All results below come from a machine-learned surrogate that estimates what the named method would give; none is a calculation or measurement. Some random noise has been added.

If you need the relaxed separation work (lower of the values for leaving the impurity on the film or on the substrate) for Sn (100) in contact with C-terminated tungsten carbide-type WC (0001) across an interface containing a sheet density of 9.1e14 O atoms per cm² (remark: this method has passed no lab check, and failed one on pairs that react), ML-estimated r²SCAN+rVV10 gives 1.44 J/m^2.
With ML-estimated r2SCAN, the interfacial work of separation (both surfaces relaxed, impurity retained by the one that binds it more strongly) for Al (001) in contact with TiSi2 (001) (C49 type) across an interface containing 3/4 ML of Zr (remark: not checked against measurements) is 3.4 J/m^2.
What does ML-estimated r2SCAN give for the segregation energy per dopant atom of N on the Ge sublattice at the interface of Ge (110) with an overlayer of PtIn2 (remark: an idealized interface)? -2.2 eV.
Evaluating the binding energy (positive if they attract) (between neutral defects) for F_i-Pt_i in GaN with ML-estimated HSE06 gives 3.2 eV.
Applied to B occupying one Si site at the CaSi (CrB type)/SiGe (001) interface (remark: an idealized interface), ML-estimated r2SCAN gives the best-site segregation energy as about -0.15 eV.
The relaxed separation energy per unit area obtained with ML-estimated r²SCAN+rVV10 for the Au (111)/SiC (110) (zinc blende type) interface with S at a coverage of 0.85 ML (remark: this method failed its lab check) is 0.44 J/m^2.
Next is a layer of Os (0001) on a substrate of B-terminated aluminium diboride-type TiB2 (0001) with 5.4e14 atoms/cm² of O sandwiched between them (remark: this method has passed no lab check, and failed one on pairs that react), where ML-estimated r²SCAN+rVV10 puts the relaxed work of separation (impurity left on the energetically preferred surface) at about 1.51 J/m^2.
The table lists the ML-estimated HSE06 capture energy (drop in energy on adding one neutral interstitial to the neutral cluster) for one Ti atom in an interstitial position bound to a vacant site bordered by one Se in substitutional positions in diamond cubic Si (Fd-3m) as 3.0 eV.
System: Te_O–Cuᵢ in sinoite (Si₂N₂O); functional: ML-estimated HSE06; complex binding energy for neutral defects (energy cost of separating the pair): -0.13 eV.
Estimated binding energy of the complex (positive if bound) for neutral defects for the tungsten-zinc pair (W(i)–Zn(Si)) in Si (ML-estimated HSE06): about 2.01 eV.
Turning to a layer of K (110) on a substrate of TaN (110) (rock salt type) with C at an areal density of 9.8 nm^-2 sandwiched between them (remark: not checked against measurements), the ML-estimated r2SCAN relaxed adhesion energy (work per area to split the interface, minimized over which surface keeps the impurity) amounts to 1.88 J/m^2.
